Surrogate-model predictions

Compound; Functional; Remark; W_sep [J/m2]
film of YPd3(100) on cubic lead titanate (110); ML-predicted r2SCAN+rVV10; this method failed a lab check: work of separation; 2.12
film of HgCdO2(100) on Ba3GeO(010); ML-predicted r2SCAN+rVV10; -; 1.2
P-3m1 Ta2C(0001) on C2/m TaSb2(001); ML-predicted r2SCAN+rVV10; -; 4.33
Fddd TiSi2(111) on C2/c ZrMo2O8(001); ML-predicted r2SCAN+rVV10; this method failed a lab check: work of separation; 0.85
film of hafnium ditelluride (0001) on zinc tungstate (010); ML-predicted r2SCAN+rVV10; this method failed a lab check: work of separation; 0.34
interface between aluminum(001) and B-terminated magnesium diboride (0001); ML-predicted r2SCAN+rVV10; this method has passed no lab check, and failed one on pairs that react; 4.03
film of niobium diarsenide (20-1) on CaIn2P2(0001); ML-predicted r2SCAN+rVV10; this method failed a lab check: work of separation; 1.88
film of BaNbO3(100) on vanadium diboride (10-12); ML-predicted r2SCAN+rVV10; -; 3.52
film of zinc fluoride (100) on lead(II) oxide (100); ML-predicted r2SCAN+rVV10; -; 0.32
P63/mmc Ta2AlC(0001) on Fm-3m Ir(100); ML-predicted r2SCAN+rVV10; -; 7.35
film of lead(100) on calcium bromide (010); ML-predicted r2SCAN+rVV10; this method failed a lab check: work of separation; 0.21
interface between zirconium(0001) and potassium tantalate (110); ML-predicted r2SCAN+rVV10; this method failed a lab check: a work of adhesion's change between two substrates; 2.25
film of CoPt(100) on palladium sulfide (101); ML-predicted r2SCAN+rVV10; this method failed a lab check: work of separation; 2.59
Pnma TiSi(110) on P6/mmm LaGa2(10-12); ML-predicted r2SCAN+rVV10; -; 2.11
interface between iridium(111) and Si-terminated cobalt monosilicide (111); ML-predicted r2SCAN+rVV10; this method has passed no lab check, and failed one on pairs that react; 4.1
film of SrPd2(111) on palladium(111); ML-predicted r2SCAN+rVV10; -; 2.66